Ta-terminated Ta2N(0001) (ε-Fe2N structure)/Sn(100) interface by ML-r²SCAN+rVV10 (remark: this method failed a lab check) => ideal work of separation (W_sep) 3.4 J/m2
Ge6Ni11 (P-4m2) by ML-PBEsol => modulus of rigidity 50 GPa
BaO(110) (rock salt structure)/Cu3Au(111) interface by ML-r²SCAN+rVV10 with HSE06 band edges => barrier height ΦBn 1.1 eV
interface of KTaO3 with Ca0.5Pb0.5ZrO3 (substrate: BaHf0.75Ge0.25O3(001)) by an ML model of a dielectric-dependent hybrid with spin–orbit coupling (remark: this method failed a lab check) => valence band offset (KTaO3 relative to Ca0.5Pb0.5ZrO3) -0.8 eV
Mg4Pd5Zn (P4/mmm), interstitial palladium diffusion, path: the easiest by ML-r²SCAN on a learned potential's paths => migration energy 0.2 eV
RhSn2/GaAs(001) contact by ML-r²SCAN with HSE06 band edges (remark: this method failed a lab check) => barrier height ΦBn 0.7 eV
Cu8NaO16Sr7 (I4/mmm) by ML-r²SCAN+U => ΔHf -1.9 eV atom⁻¹
(100)-oriented AuBi4Ga2IrRh surface (C2/c) by an ML model of the study of adsorption in HSE06 (starting from r²SCAN+rVV10's structures) => HSE06 adsorption energy of H -0.2 eV
(10-1)-oriented P6Ti5W surface (C2/m) by an ML model of the study of adsorption in HSE06+D4 (starting from r²SCAN's structures) => hydrogen adsorption energy E_ads at the HSE06-D4 level -0.2 eV
(010)-oriented Mg2N2O9Sn surface (C2/c) by ML-r²SCAN => valence band maximum below the vacuum level 7.4 eV
HfGeBr6 (P63/mmc), interstitial H by an ML model of the study of a defect (r²SCAN, against HSE06's band edges) (remark: further charges may be stable) => defect formation energy at mid-gap under the most favorable growth conditions 1.7 eV
BiNa3Sc2Se6 (Cmcm) by ML-r²SCAN, averaged at 300 K, over all directions => direction-averaged hole mass 0.8 m₀
Ba2CuRuY2Zn2 (P-4m2) by ML-r²SCAN => ΔHf -0.1 eV atom⁻¹
AgBaLaS2Se (Cmcm) by ML-r²SCAN+rVV10 (remark: without LO-TO splitting) => highest-frequency Γ mode without LO–TO splitting 252 cm⁻¹
Sr2NiGa5Si (Cmcm) by ML-r²SCAN => modulus of rigidity 40 GPa
CdBeSiS4 (I-4), Cd vacancy by ML-HSE06 (remark: further charges may be stable) => (0/1−) CTL above the VBM 1.1 eV
Na2ZnMoO6 (I4) by ML-r²SCAN => modulus of rigidity 26 GPa
HfO8Sc2Te (I-42m), neutral oxygen vacancy, O-rich limit by ML-r²SCAN => defect formation enthalpy ΔHf 2.2 eV
interface of PbZr0.75Sn0.25O3 with SrZr0.25Ge0.75O3 (substrate: CaTi0.75Sn0.25O3(001)) by an ML model of a dielectric-dependent hybrid with spin–orbit coupling (remark: this method failed a lab check) => valence band offset (PbZr0.75Sn0.25O3 relative to SrZr0.25Ge0.75O3) 1.1 eV
α-elemental chromium, dilute solid solution of lanthanum by ML-r²SCAN => enthalpy of dissolution of the solute from its elemental form 4.8 eV
39BaO·32SnO2·29ZrO2 glass by ML-r²SCAN (remark: a learned potential made the glass) => total dielectric constant (electronic + ionic) 15
(112)-oriented CErGeRu2 surface (Cmcm) by ML-RPBE => adsorption energy of CO calculated with the RPBE functional -2.0 eV
LaPt4Sn2Y (P-6m2) by ML-r²SCAN => modulus of rigidity 44 GPa
amorphous Zn0.6Mg0.4O1 on 4H-SiC by ML-r²SCAN with hybrid band edges (remark: a learned potential made the glass; this method failed a lab check) => conduction band offset (Zn0.6Mg0.4O1 relative to 4H-SiC) -1.4 eV
I2K (Pnna) by ML-r²SCAN and r²SCAN+rVV10 => static εr 8
BaLaGaO4 (I4mm), (100) surface by ML-r²SCAN+rVV10 => γ_surf 1.2 J/m2
(101)-oriented CdCuHgTe3 surface (Cm) by ML-r²SCAN+rVV10 => γ_surf 0.4 J/m2
PaZn7Ge8Sb12P4 (P1) by ML-r²SCAN => B0 57 GPa
F-43m InP(110) on R3m CsGeI3(11-20) by ML-r²SCAN+rVV10 with HSE06 band edges => valence band offset (InP relative to CsGeI3) -0.2 eV
Ga20Ge13Se67 glass by an ML model of a learned potential => density ρ 4.3 g/cm3
Sr(001) on ZrSiO4(101) (zircon structure) by ML-r²SCAN+rVV10 with HSE06 band edges => barrier height ΦBn 1.4 eV
(111)-oriented NaPt7 surface (Fm-3m) by ML-RPBE => DFT-RPBE adsorption energy E_ads of H -0.5 eV